Estimated by a model fitted to DFT

With estimated DFT-HSE06, we obtain for Ba on W's site next to Ta on W's site in 2H-WSe2 (space group P63/mmc) a pair binding energy for (Ba_W-Ta_W)⁰ formed from Ba_W⁺¹ + Ta_W⁻¹ (positive if bound) of 0.7 eV.
With ML-estimated DFT-HSE06, we obtain for substitutional nitrogen on the oxygen site paired with copper at an interstitial site in α-quartz SiO₂ a pair binding energy for Fermi energy at mid-gap (positive if bound) of 2.01 eV.
Calculations on Ag on Ga's site next to C on Ga's site in wurtzite GaN (space group P63mc) with ML-estimated DFT-HSE06 yield a pair binding energy for (Ag_Ga-C_Ga)⁺² formed from Ag_Ga⁺¹ + C_Ga⁺¹ (positive if bound) of 1.16 eV.
With surrogate DFT-HSE06, we obtain for substitutional tantalum on the hafnium site paired with iron at an interstitial site in monoclinic HfO₂ a pair binding energy for (Ta_Hf-Feᵢ)⁻² formed from Ta_Hf⁻¹ + Feᵢ⁻¹ (positive if bound) of 0.39 eV.
With surrogate DFT-HSE06, we obtain for silver on a lattice site paired with vanadium at an interstitial site in c-Si a pair binding energy for (Ag_Si-vanadiumᵢ)⁺¹ formed from Ag_Si⁰ + vanadiumᵢ⁺¹ (positive if bound) of 1.37 eV.
With ML-estimated DFT-HSE06, we obtain for chlorine at an interstitial site paired with vanadium at an interstitial site in rutile (TiO₂) a pair binding energy for (Clᵢ-vanadiumᵢ)⁰ formed from Clᵢ⁻¹ + vanadiumᵢ⁺¹ (positive if bound) of 0.5 eV.
With ML-estimated DFT-HSE06, we obtain for P on Zr's site next to interstitial H in monoclinic ZrO2 (space group P21/c) a pair binding energy for (P_Zr-Hᵢ)⁻² formed from P_Zr⁻¹ + Hᵢ⁻¹ (positive if bound) of 1.03 eV.
Calculations on Na on Cd's site next to interstitial Fe in zinc-blende CdTe (space group F-43m) with ML-DFT-HSE06 yield a pair binding energy for neutral pair from neutral constituents (positive if bound) of 1.48 eV.
With ML-estimated DFT-HSE06, we obtain for substitutional chlorine on the oxygen site paired with a zinc self-interstitial in wurtzite ZnO (space group P6₃mc) a pair binding energy for (Cl_O-Znᵢ)⁺¹ formed from Cl_O⁺¹ + Znᵢ⁺² + 2 e⁻ (positive if bound) of -0.62 eV.
With ML-estimated DFT-HSE06, we obtain for oxygen on a lattice site paired with platinum on a lattice site in cubic diamond (C) a pair binding energy for (O_C-Pt_C)⁻¹ formed from O_C⁰ + Pt_C⁻¹ (positive if bound) of 4.51 eV.
With ML-predicted DFT-HSE06, we obtain for aluminum on the nitrogen site paired with an aluminum vacancy defect in w-AlN a pair binding energy for (Al_N-Vac_Al)⁺² formed from Al_N⁺² + Vac_Al⁰ (positive if bound) of 7.87 eV.
With ML-DFT-HSE06, we obtain for a molybdenum vacancy defect paired with lithium at an interstitial site in molybdenite (MoS₂) (space group P6₃/mmc) a pair binding energy for Fermi energy at mid-gap (positive if bound) of 1.23 eV.